Neural-network predictions (not first-principles results).

[ML-r2SCAN+rVV10 with HSE06 band edges] Ru(10-11)/single-layer BiOCl junction (remark: this method failed a lab check): electron barrier = -0.31 eV
[ML-r2SCAN+rVV10 with HSE06 band edges] monolayer Bi2Te3 on NbC(100) (remark: this method failed a lab check): electron barrier = -0.86 eV
[ML-r2SCAN+rVV10 with HSE06 band edges] V(110)/single-layer InSe junction (remark: this method failed a lab check): electron barrier = 0.95 eV
[ML-r2SCAN+rVV10 with HSE06 band edges] Co(0001)/single-layer α-In₂Se₃ (octahedral In down) junction (remark: this method failed a lab check): electron barrier = -0.31 eV